Predictions of a model fitted to DFT for possibly hypothetical materials.

Compound  Symmetry  Theory  Result
monoclinic Rb2ScF5  C2/m, no. 12  ML-r²SCAN shifted to the HSE06 gap  photon energy at which the direct absorption coefficient reaches 10 μm⁻¹ 9.49 eV
orthorhombic Li2Ca10Pt3  Immm, no. 71  ML-r2SCAN meta-GGA  reflectance trough wavelength 437 nm